Rough figures, taken from calculations and perturbed at random

We ran approximate HSE06 on a single S atom replacing As adjacent to the V_Ga defect in zinc-blende GaAs and found that its energy of the -1/-2 transition above the valence band top is 0.63 eV.
When Hf on Al's site next to N on O's site in theta-Al2O3 (space group C2/m) is calculated with approximate HSE06, the +1/0 level relative to the VBM is 1.54 eV.